Properties predicted by machine learning (not first-principles results).

According to ML-r2SCAN, the ZrO₂/Sr₃Mn interface (remark: a learned potential made the glass) has a unrelaxed work of separation of 3.1 J/m².

At the ML-r2SCAN level, Au3Pd on amorphous Al2O3 (remark: a learned potential made the glass) shows a unrelaxed work of separation of 0.6 J/m².

At the ML-r2SCAN level, the HfSiO₄/Hf₃Sr interface (remark: a learned potential made the glass) shows a unrelaxed work of separation of 2.3 J/m².

According to ML-r2SCAN, largely disordered Mg3Nb on amorphous HfO2 (remark: a learned potential made the glass) has a unrelaxed work of separation of 2.5 J/m².

According to ML-r2SCAN, crystalline YTaC2 on amorphous HfSiO4 with 2 O/nm² between them (remark: a learned potential made the glass) has a unrelaxed work of separation of 2.4 J/m².

At the ML-r2SCAN level, the HfSiO₄/PtSi interface, with 7 O/nm² at the interface (remark: a learned potential made the glass) shows a unrelaxed work of separation of 2.1 J/m².

At the ML-r2SCAN level, NbW on amorphous HfSiO4 (remark: a learned potential made the glass) shows a unrelaxed work of separation of 2.0 J/m².

According to ML-r2SCAN, the ZrO₂/LuBa interface (remark: a learned potential made the glass) has a unrelaxed work of separation of 3.4 J/m².

At the ML-r2SCAN level, crystalline RuTc on amorphous HfO2 (remark: a learned potential made the glass) shows a unrelaxed work of separation of 1.9 J/m².

According to ML-r2SCAN, the HfSiO₄/AuAg interface (remark: a learned potential made the glass) has a unrelaxed work of separation of 0.3 J/m².

According to ML-r2SCAN, crystalline Mo3AlN4 on amorphous HfSiO4 with 4.5 O/nm² between them (remark: a learned potential made the glass) has a unrelaxed work of separation of 2.6 J/m².

At the ML-r2SCAN level, the Al₂O₃/largely disordered Cd interface (remark: a learned potential made the glass) shows a unrelaxed work of separation of 0.6 J/m².